Estimates, from a fitted model

# ML-estimated bandgap [eV]; ML-estimated volume per atom [Å³]; ML-estimated static dielectric constant; ML-estimated high-frequency dielectric constant
Hf₂NiS₄ 0.63 18.9 22.1 12.1
Ba₀.₉₈Ca₀.₀₂Bi₂O₆ 2.59 17.1 11.4 3.86
Nd₂Pb₂S₀.₆O₆.₄ 3.07 16.5 25.8 4.46
Bi₁.₈Sc₀.₂Se₃ 0.49 28 81 19.7
B₃Sb₃Ir 0.82 16.4 19.9 15.9
RbClO 3.78 25 5.4 2.42
YbFe₂Se₄ 0.38 22 16.0 9.9
KIn₅Te₈ 1.28 36 12.2 7.6
Ag₂W₀.₈Mo₀.₂O₄ 3.19 14.4 10.8 4.21
ZnPr₂NiS₅ 1.33 20 20.5 8.0
NaFe₀.₀₇In₀.₉₃O₂ 3.13 12.2 11.4 3.57
AlP₀.₉₈Bi₀.₀₂ 2.27 21 10.0 7.6
NaRhS₂ 1.21 17.7 11.8 8.5
SrCdGeSe₄ 2.45 28 11.0 6.0
Sr3Sn2Mn 0.30 33 18.6 13.8
Hg6BrNO5 2.05 18.3 12.1 5.4